Estimates, from a fitted model

Columns: ML-estimated enthalpy of formation [eV/atom]; ML-estimated thermal conductivity [W/(m K)]; ML-estimated Young's modulus [GPa]
ScMn5 | -0.15 7.7 157
K3BCl6 (Fm-3m) | -1.86 0.76 17.0
NaMoH3O5 | -1.59 1.87 38.5
Ta4O3 | -1.75 8.3 319
La2C2.6965O0.2345 | -0.58 2.46 113
YFe | -0.05 10.7 86
Na2In2BrI9 | -0.85 0.424 12.3
ScFe3Pd19 | -0.21 32.3 168
TmSeCl | -2.31 3.42 47.2
FeTl3 | 0.17 4.57 54
EuFe2SnO6 | -2.22 4.33 196
Si2P2O | -1.02 11.2 79
Nb8Ni5 | -0.17 14.2 218
PPt | -0.57 19.7 157
TmBr3 | -2.16 1.31 23.1
SrIr | -0.20 15.2 65